ML-r2SCAN+rVV10 gives C(110) (diamond structure) with a W(110) overlayer (remark: this method failed a lab check) an ideal work of separation (W$_{sep}$) of 5.75 J/m^2. ML-HSE06 predicts that a (010)-oriented surface of Ca$_3$P$_4$ (space group Fdd2, no. 43) (from the bulk band edges) has a valence band maximum below the vacuum level of 3.96 eV. ML-r2SCAN+rVV10 gives ThO$_2$(111) (fluorite type) with a Re(0001) overlayer (remark: this method failed a lab check) an ideal work of separation (W$_{sep}$) of 1.34 J/m^2. ML-DD-RSH-CAM predicts that sodium orthogermanate (Na$_4$GeO$_4$) (space group P-1, no. 2) has a predicted band gap of 7.36 eV. ML-r2SCAN with HSE06's shift gives amorphous Ge43As11Sb6Te40 (remark: a learned potential made the glass; this method failed a lab check) a predicted Tauc bandgap E$_g$ of 0.36 eV. ML-r2SCAN predicts that a (110)-oriented surface of BaSr$_3$Pa$_2$N$_6$ (space group Fmm2, no. 42) has a surface energy of 0.81 J/m^2. an ML model of a dielectric-dependent hybrid+SOC predicts that β-Al0.75In0.25GaO3/β-Al1.5In0.5O3 on β-In0.5Ga1.5O3(001) (remark: this method failed a lab check) has a valence band offset ΔE$_v$ (positive if lower in the second layer) of 0.31 eV. ML-HSE06+SOC predicts that a MgSe/In$_{0.125}$Al$_{0.125}$Ga$_{0.75}$As heterostructure, coherently strained to (001)-oriented InP (remark: this method failed a lab check) has a conduction band offset ΔE$_c$ (positive if lower in the first layer) of -0.74 eV. ML-r2SCAN predicts that a (001)-oriented surface of BeZr$_2$O$_5$ (space group P2$_1$/c, no. 14) has a valence band maximum below the vacuum level of 7.33 eV. ML-r2SCAN gives a dilute Pd impurity in silver (Ag) an enthalpy of dissolution of the solute from its elemental form of -0.22 eV. ML-r2SCAN gives one aluminum and one titanium atom with their lattice sites swapped in Ti$_2$Al$_3$ (space group Fdd2, no. 43) (charge: 0) a close anti-site pair energy of 1.67 eV. ML-r2SCAN predicts that a (110)-oriented surface of Ca$_2$Zn$_5$Si (space group Amm2, no. 38) has a workfunction of 3.54 eV. ML-r2SCAN predicts that Al$_2$O$_3$ with a crystalline MoZn metal gate (remark: a learned potential made the glass) has an unrelaxed W$_{sep}$ of 1.60 J/m^2. ML-r2SCAN with HSE06 band edges predicts that AlGaAs$_2$(001) with a Nb$_3$In overlayer (remark: this method failed a lab check) has an n-SBH of 0.84 eV. ML-r2SCAN+rVV10 predicts that La$_{12}$SnTe$_7$As$_3$P$_3$ (space group P2/m, no. 10) has a predicted band gap of 0.00 eV. ML-r2SCAN gives a (111)-oriented surface of cadmium sulphide (CdS) (space group Fm-3m, no. 225) (from the bulk band edges) a valence band maximum below the vacuum level of 6.52 eV.